Estimates from a network trained on simulations for real and hypothetical materials (not calculations)

crystal, symmetry, method, Poisson ratio
Zr₆AgAs₂, #189, ML-r2SCAN meta-GGA, 0.286
LaCu₂, #12, ML-r2SCAN meta-GGA, 0.384
CsY6Bi6C9, Amm2, ML-r²SCAN+rVV10, 0.273
Ga₅C₄, #194, ML-r2SCAN meta-GGA, 0.240
TcCo₂Pt, #63, ML-r2SCAN meta-GGA, 0.309
Sn2WF8, Immm, ML-r²SCAN+U+rVV10, 0.324
CoTa₃(PO₄)₆, #1, ML-r²SCAN+U, 0.260
Sc3Pd7Sn4, C2/m, ML-r2SCAN meta-GGA, 0.382
Ca₄Zn₅Pd₅Au₁₀, #187, ML-r2SCAN meta-GGA, 0.368
SnRhTaO6, P42nm, ML-r²SCAN+U, 0.318
Zr₃IrPtLiZn₃, #174, ML-r2SCAN meta-GGA, 0.330
KBaCe₂(CO₃)₄F, #194, ML-r²SCAN+U, 0.321
Hf₂SiAs, #194, ML-r2SCAN meta-GGA, 0.253
Cu₂ZnPtSe₂S₂, #5, ML-r2SCAN meta-GGA, 0.357
Co₄Sn₃Ir₁₈Pt₃, #123, ML-r2SCAN meta-GGA, 0.288
Hf4TaZn, P4/mmm, ML-r2SCAN meta-GGA, 0.324
CrSi₇Ni₇Ge₁₄, #164, ML-r2SCAN meta-GGA, 0.285
Li₄Th₃Ag₂Cl₁₈, #20, ML-r²SCAN+rVV10, 0.318
WPtAg, #129, ML-r2SCAN meta-GGA, 0.336
Ta3CoMo16Pd, Fmmm, ML-r2SCAN meta-GGA, 0.306
YbPdH3, Pm-3m, ML-r2SCAN meta-GGA, 0.313
Ni₅Ga₄, #139, ML-r2SCAN meta-GGA, 0.351
Ca₃Se₂O₁₀, #166, ML-r²SCAN+U+rVV10, 0.351
Li₂Nb₁₂InGaF₃, #47, ML-r2SCAN meta-GGA, 0.311